Surrogate-model predictions

Within ML-estimated r²SCAN+rVV10, an AlB2(10-11)/ZnTe(111)B stack (remark: this method failed a lab check: work of separation) is found to have a separation work of 0.53 J/m^2.